Estimated by a model fitted to DFT

Task: estimate the ML-estimated r2SCAN+rVV10 result for Pnnm Pd2B(010) on R-3m RbDyS2(10-11) (remark: this method failed a lab check: work of separation).
Answer: ideal work of separation 1.02 J/m²

Q: What does ML-estimated r2SCAN+rVV10 give for Na(110) on Sc-ended ScB2(0001) (aluminium diboride structure) (remark: this method has passed no lab check, and failed one on pairs that react)?
A: The ideal work of separation is 1.09 J/m².

Task: estimate the ML-estimated r2SCAN+rVV10 result for Pt(111)/ZnF$_2$(100) (remark: this method has passed no lab check, and failed one on pairs that react).
Answer: ideal work of separation 0.5 J/m²

Q: What does ML-estimated r2SCAN+rVV10 give for a Cu$_2$SiSe$_3$(010)/c-BN(110) junction?
A: The ideal work of separation is 0.3 J/m².

Task: estimate the ML-estimated r2SCAN+rVV10 result for Cmcm BaPd(010) on I-43d Bi4Si3O12(100) (remark: this method failed a lab check: work of separation).
Answer: ideal work of separation 1.57 J/m²

Task: estimate the ML-estimated r2SCAN+rVV10 result for a Nb$_3$Ge(111)/BaMg$_2$P$_2$(0001) junction (remark: this method failed a lab check: work of separation).
Answer: ideal work of separation 2.38 J/m²

Q: What does ML-estimated r2SCAN+rVV10 give for a PbS(100)/BiAlO$_3$(11$\bar{2}$0) junction?
A: The ideal work of separation is 0.73 J/m².

Q: What does ML-estimated r2SCAN+rVV10 give for a K$_2$S$_3$(100)/VFeSb(110) junction?
A: The ideal work of separation is 2.24 J/m².

Task: estimate the ML-estimated r2SCAN+rVV10 result for a Zr$_3$Te(101)/NiAl(110) junction.
Answer: ideal work of separation 2.4 J/m²

Q: What does ML-estimated r2SCAN+rVV10 give for a HgCdO$_2$(11$\bar{1}$)/LiNbO$_2$(0001) junction?
A: The ideal work of separation is 1.13 J/m².

Q: What does ML-estimated r2SCAN+rVV10 give for a Sc$_2$C(10$\bar{1}$0)/Pd$_2$Si(11$\bar{2}$1) junction?
A: The ideal work of separation is 2.91 J/m².

Task: estimate the ML-estimated r2SCAN+rVV10 result for a HfB$_{12}$(111)/K$_3$Bi(0001) junction (remark: this method failed a lab check: work of separation).
Answer: ideal work of separation 1.07 J/m²

Q: What does ML-estimated r2SCAN+rVV10 give for a Rh$_2$P(100)/CoSn$_2$(110) junction?
A: The ideal work of separation is 3.32 J/m².

Task: estimate the ML-estimated r2SCAN+rVV10 result for Fm-3m Rb2PtCl6(100) on I-42d ZnSnAs2(110).
Answer: ideal work of separation 0.2 J/m²

Q: What does ML-estimated r2SCAN+rVV10 give for a B$_{13}$C$_2$(01$\bar{1}$2)/VIr$_3$(100) junction?
A: The ideal work of separation is 5.92 J/m².

Q: What does ML-estimated r2SCAN+rVV10 give for a BiTi$_8$O$_7$(010)/YB$_6$(110) junction?
A: The ideal work of separation is 2.47 J/m².

Q: What does ML-estimated r2SCAN+rVV10 give for a TaSb$_2$(20$\bar{1}$)/FeNi(101) junction?
A: The ideal work of separation is 2.52 J/m².

Task: estimate the ML-estimated r2SCAN+rVV10 result for a Pd$_3$Sn(100)/Ca$_3$WO$_6$(001) junction (remark: this method failed a lab check: work of separation).
Answer: ideal work of separation 1.35 J/m²

Q: What does ML-estimated r2SCAN+rVV10 give for a PtSn(10$\bar{1}$0)/ZnSe(110) junction (remark: this method failed a lab check: work of separation)?
A: The ideal work of separation is 1.03 J/m².

Task: estimate the ML-estimated r2SCAN+rVV10 result for a Ti$_3$Al(0001)/Mo(110) junction.
Answer: ideal work of separation 5.33 J/m²

Task: estimate the ML-estimated r2SCAN+rVV10 result for Fm-3m Pt(100) on Pm-3m TiRu(100).
Answer: ideal work of separation 6.47 J/m²

Task: estimate the ML-estimated r2SCAN+rVV10 result for Im-3m Nb(110) on Fm-3m LaSe(100).
Answer: ideal work of separation 1.91 J/m²

Task: estimate the ML-estimated r2SCAN+rVV10 result for Pm-3m HfRu(110) on R-3c FeBO3(0001) (remark: this method failed a lab check: work of separation).
Answer: ideal work of separation 2.71 J/m²

Q: What does ML-estimated r2SCAN+rVV10 give for a SrMg(110)/cubic LaAlO$_3$(110) junction (remark: this method failed a lab check: work of separation)?
A: The ideal work of separation is 1.16 J/m².